Estimates, from a fitted model

Columns: ML-estimated band gap energy [electron-volts]; ML-estimated Young modulus [GPa]
BaSeBrO<sub>2</sub>F<sub>3</sub> [P2<sub>1</sub>/c] is 3.89 30.8
Cs<sub>0.7</sub>Rb<sub>0.3</sub>CoGeO<sub>4</sub> [Ima2] is 2.61 62
TmTlCdSb<sub>2</sub>O<sub>4</sub> is 1.52 64
SrBe2AlN3 is 3.60 219
Mo2OS3 [P63/mmc] is 1.89 108
Sb2S0.32Se2.68 is 1.18 35.4
Ca<sub>2</sub>Fe<sub>2</sub>S<sub>8</sub>Te<sub>3</sub>Y<sub>4</sub> is 0.87 69
SnH<sub>5</sub>I<sub>1.6</sub>CN<sub>2</sub>Cl<sub>1.4</sub> is 2.13 13.8
RbAg5(AsS4)2 is 1.99 33.8
LiBi<sub>3</sub>PbS<sub>6</sub> is 0.79 56
Sn<sub>0.1</sub>Ge<sub>0.9</sub>Se is 1.08 41.8
BaHgNbSe<sub>4</sub> is 1.88 37.2
Na<sub>0.06</sub>H<sub>1.94</sub> is 12.50 3.55
YCrN<sub>2</sub> is 1.29 321
AgSm(SO4)2 is 5.11 67
Bi<sub>2</sub>Te<sub>2.85</sub>La<sub>0.15</sub> is 0.21 48.8